Learned estimates of DFT results for possibly hypothetical materials

We ran ML-DFT (r2SCAN) on GeIrO4 (Pc) and found that its E_form is -1.31 eV per atom.

When In2Tm13 (Cmc21, no. 36) is calculated with ML-DFT (r2SCAN), the bulk modulus B is 49.4 GPa.

We ran ML-DFT (r2SCAN) on the (101) surface of YOs2P2 (I4/mmm) and found that its work function φ is 4.82 eV.

We ran ML-DFT (r2SCAN) on AsP2Sc4Se (P2/m, no. 10) and found that its E_form is -1.76 eV per atom.